triclinic Sb3BiRu2Tc6O24 (space group P-1) by ML-HSE06 → predicted electronic band gap 1.0 eV
triclinic Fe6Cs3Fr7F24 (space group P-1) by ML-HSE06 → predicted electronic band gap 1.5 eV
orthorhombic Zr2Ba3O7 (space group Ccce) by ML-HSE06 → predicted electronic band gap 4.9 eV
rhombohedral PtHf3O8 (space group R-3m) by ML-HSE06 → predicted electronic band gap 3.6 eV
PbHfTi4O12 (space group C2/m) by ML-HSE06 → predicted electronic band gap 3.0 eV
trigonal LaPdCsF6 (space group P3) by ML-PBE0 → predicted electronic band gap 5.3 eV
triclinic W3Hf5O19 (space group P-1) by ML-PBE0 → predicted electronic band gap 4.8 eV
monoclinic CaCsPO4 (space group P21/m) by ML-HSE06 → predicted electronic band gap 6.6 eV
MgAl3NOCl12 (space group R3m) by ML-HSE06 → predicted electronic band gap 3.1 eV
Rb3Ga2At9 (space group P63/mmc) by ML-HSE06 → predicted electronic band gap 1.6 eV
trigonal Ru6Sr4O18Br (space group P-3) by ML-HSE06 → predicted electronic band gap 1.6 eV
C15H7N3Te2 (space group P21/m) by ML-HSE06 → predicted electronic band gap 1.5 eV
monoclinic CaSnC2O6 (space group P21/c) by ML-G0W0 with spin-orbit coupling → predicted electronic band gap 6.3 eV
orthorhombic Ir2NbSrSb2 (space group Pmn21) by ML-HSE06 → predicted electronic band gap 0.0 eV
VGa3At8 (space group P21/c) by ML-G0W0 with spin-orbit coupling → predicted electronic band gap 1.4 eV
tetragonal In3SbS2 (space group P4/mmm) by ML-HSE06 → predicted electronic band gap 0.0 eV
Be2GeO4 (space group I-42d) by ML-PBE0 → predicted electronic band gap 6.9 eV
orthorhombic W4NiCa3O12 (space group Cmm2) by ML-HSE06 → predicted electronic band gap 1.1 eV
SrPr2Si2PdO9 (space group P4/mbm) by ML-HSE06 (remark: 4f levels left out) → predicted electronic band gap 3.6 eV
rhombohedral LiGe2Sr4 (space group R-3m) by ML-HSE06+D3 → predicted electronic band gap 0.0 eV
tetragonal InCa4SrHS9 (space group P-4m2) by ML-DD-r2SCANH with spin-orbit coupling → predicted electronic band gap 3.1 eV
orthorhombic UAuTlS3 (space group Cmcm) by ML-HSE06 → predicted electronic band gap 1.9 eV
orthorhombic Ag3V3H6I16Cl8 (space group Pmmm) by ML-HSE06 → predicted electronic band gap 0.9 eV
trigonal Ge2Te3 (space group P-31c) by ML-HSE06 → predicted electronic band gap 0.9 eV
monoclinic Be5CO5 (space group Cm) by ML-HSE06 → predicted electronic band gap 2.6 eV
monoclinic PtNi2Ra6S9 (space group C2/c) by ML-HSE06 → predicted electronic band gap 1.7 eV
monoclinic ZnScRbClO5 (space group C2/c) by ML-HSE06 → predicted electronic band gap 3.2 eV
trigonal Fe5SeN4 (space group P3m1) by ML-HSE06 → predicted electronic band gap 0.3 eV
orthorhombic GeP2 (space group Pnma) by ML-HSE06 → predicted electronic band gap 1.5 eV
monoclinic Zn2Au6Ni (space group C2/m) by ML-HSE06 → predicted electronic band gap 0.0 eV
trigonal Cd3B7As2N7 (space group P3) by ML-HSE06 → predicted electronic band gap 1.6 eV
orthorhombic Hf2BeSrN4 (space group Cmcm) by ML-HSE06 → predicted electronic band gap 1.6 eV